Rough figures, taken from calculations and perturbed at random

formula; symmetry; case; method; remark; result
rock-salt MgO; -; substitutional Ni on the Mg sublattice diffusing with a Mg vacancy carrying total charge -2, unpaired electrons: 2; approximate r2SCAN; -; migration barrier (in all three dimensions) 2.18 eV
BeO; P63mc; N interstitial carrying total charge -3, wurtzite; approximate r2SCAN; -; rate-limiting migration barrier (in all three dimensions) 3.36 eV
AlAs; F-43m; diffusing Pd interstitials with charge 0, zinc-blende; approximate r2SCAN; The lowest form's or the saddle's largest moves, in the smaller cell and then in HSE06, add up to over 0.8 Å, so HSE06's value is less sure; hopping barrier for long-range diffusion (in all three dimensions) 0.24 eV
GaP; -; Sb_int in the +1 charge state, zinc-blende; approximate HSE06; -; long-range migration barrier (in all three dimensions) 1.27 eV
TiO2; I41/amd; Au interstitial in charge state +1, anatase; approximate r2SCAN; -; migration energy (in all three dimensions) 0.71 eV
garnet Y3Al5O12; -; Mo_i with charge +3, unpaired electrons: 3; approximate r2SCAN; -; migration enthalpy (in all three dimensions) 1.92 eV
SiC; F-43m; Se hopping via vacancies, 3C, on Si's site, paired with a vacancy of Si, charge +1, unpaired electrons: 1; approximate r2SCAN; -; migration barrier (in all three dimensions) 6.35 eV
cuprite Cu2O; -; La_i in the +3 charge state; approximate r2SCAN; The lowest form's or the saddle's largest moves, in the smaller cell and then in HSE06, add up to over 0.8 Å, so HSE06's value is less sure; migration energy (in all three dimensions) 0.2 eV
fluorite CaF2; -; substitutional Li on the Ca sublattice diffusing with a Ca vacancy [-3]; approximate r2SCAN; The guest and the vacancy have formal charges of one sign, so they may repel, and be kept together only by the definition; hopping barrier for long-range diffusion (in all three dimensions) 2.1 eV
litharge-type SnO; -; mobile interstitial Si carrying total charge +2; approximate r2SCAN; "r2SCAN's barrier changed by +0.76 eV from the smaller supercell to the larger, so it may not be converged in the cell's size; The r2SCAN search in 216 sites also met a path whose top is at only about 1.3 eV"; migration barrier (within the (0 0 1) plane) 1.25 eV
wurtzite ZnO; -; Sb interstitial, q = +3; approximate HSE06; In r2SCAN a form with the displaced host atom further from the guest, or the host further rearranged, lies up to 0.3 eV below the lowest compact form; hopping barrier for long-range diffusion (within the (0 0 1) plane) 1.32 eV
zinc-blende GaAs; -; mobile interstitial W in the +2 charge state, unpaired electrons: 2; approximate HSE06; "The search reached its limit of time before it had tried every likely hop, so a lower path is likelier than usual; If the spin changes on the way, to 4 unpaired electrons, the barrier in r2SCAN could be as low as 1.17 eV; If the spin changes on the way, to 4 unpaired electrons, the barrier in HSE06 could be as low as 1.24 eV"; migration enthalpy (in all three dimensions) 1.59 eV
Si; Fd-3m; N_i^+1, diamond-cubic; approximate r2SCAN; The lowest form's or the saddle's largest moves, in the smaller cell and then in HSE06, add up to over 0.8 Å, so HSE06's value is less sure; rate-limiting migration barrier (along [0 1 1]) 1.14 eV
In2O3; Ia-3; Co on interstitial sites in charge state +2, bixbyite, unpaired electrons: 3; approximate HSE06; -; migration barrier (in all three dimensions) 0.66 eV
bulk 2H-MoS2; -; N in interstitial configuration with charge 0, unpaired electrons: 1; approximate r2SCAN; -; migration barrier (within the (0 0 1) plane) 2.6 eV
GaSb; -; +1 state of diffusing Ti interstitials, zinc-blende, unpaired electrons: 3; approximate r2SCAN; The search reached its limit of time before it had tried every likely hop, so a lower path is likelier than usual; migration barrier (in all three dimensions) 1.65 eV
GeO2; P42/mnm; S interstitial [+2], rutile; approximate HSE06; -; diffusion barrier (along [1 1 0]) 2.56 eV
Y2O3; Ia-3; migration of interstitial Cu, bixbyite, charge +1; approximate HSE06; The test that the top is a first-order saddle didn't settle; migration barrier (in all three dimensions) 0.57 eV
Sc2O3; -; C_O–V_O complex in the 0 charge state, bixbyite; approximate r2SCAN; -; rate-limiting migration barrier (in all three dimensions) 2.6 eV
Si2N2O; Cmc21; As migration by the vacancy mechanism, orthorhombic, on N's site, paired with a vacancy of N, charge +1; approximate r2SCAN; "The program warned of excitonic_instability at the lowest form or on the highest hop, so an electronic state may not be the lowest; At the highest saddle the closed shell isn't the lowest electronic state"; hopping barrier for long-range diffusion (along [0 0 1]) 4.02 eV
Ti; -; In_Ti + V_Ti complex, hcp; approximate r2SCAN; -; long-range migration barrier (within the (0 0 1) plane) 0.33 eV
C; -; interstitial Ru, q = 0, diamond-cubic, unpaired electrons: 2; approximate r2SCAN; "If the spin changes on the way, to 0 unpaired electrons, the barrier in r2SCAN could be as low as 4.01 eV; If the spin changes on the way, to 0 unpaired electrons, the barrier in HSE06 could be as low as 3.85 eV"; kinetic barrier to long-range diffusion (in all three dimensions) 3.89 eV
ZrO2; -; N_O–V_O complex, q = -1, monoclinic; approximate r2SCAN; -; migration barrier (along [0 1 0]) 3.04 eV
InGaZnO4; P2/m; Br_int in the +1 charge state, ordered crystalline; approximate r2SCAN; -; migration barrier (along [0 1 0]) 1.07 eV
zinc-blende ZnTe; -; -1 state of the Ga_Zn–V_Zn complex; approximate r2SCAN; -; migration barrier (in all three dimensions) 1.59 eV
hexagonal La2O3; -; Ge_La bound to a nearest-neighbour La vacancy carrying total charge -2; approximate HSE06; The lowest form's or the saddle's largest moves, in the smaller cell and then in HSE06, add up to over 0.8 Å, so HSE06's value is less sure; rate-limiting migration barrier (within the (0 0 1) plane) 1.95 eV
SnO2; P42/mnm; -4 state of Ti(Sn) diffusing via V(Sn), rutile; approximate HSE06; -; kinetic barrier to long-range diffusion (along [0 0 1]) 3.73 eV
HfSiO4; I41/amd; vacancy-mediated carbon diffusion, zircon-type, on O's site, paired with a vacancy of O, charge 0; approximate r2SCAN; In r2SCAN a form with the empty site further from the guest, or the host further rearranged, lies up to 0.8 eV below the lowest compact form; migration barrier (along [1 0 0]) 2.01 eV
GaN; P63mc; Ta migration by the interstitial mechanism, wurtzite, charge +3; approximate r2SCAN; In r2SCAN a form with the displaced host atom further from the guest, or the host further rearranged, lies up to 0.2 eV below the lowest compact form; migration enthalpy (within the (0 0 1) plane) 1.56 eV
zircon, ZrSiO4; -; Sn on interstitial sites carrying total charge 0; approximate r2SCAN; -; energy barrier for diffusion (excluding formation) (along [0 0 1]) 0.14 eV
YOF; R-3m; -3 state of Sc_Y with a neighbouring V_Y, rhombohedral; approximate r2SCAN; -; migration energy (within the (0 0 1) plane) 2.58 eV
zinc-blende BAs; -; vacancy-mediated Mg_B (V_B partner) with charge -4; approximate HSE06; "The guest and the vacancy have formal charges of one sign, so they may repel, and be kept together only by the definition; The r2SCAN search in 216 sites also met a path whose top is at only about 3.3 eV; The program warned of excitonic_instability at the lowest form or on the highest hop, so an electronic state may not be the lowest; At the highest saddle the closed shell isn't the lowest electronic state; In r2SCAN a state with 2 unpaired electrons is lower at the lowest form or the saddle, and no path was calculated in it"; migration barrier (in all three dimensions) 4.09 eV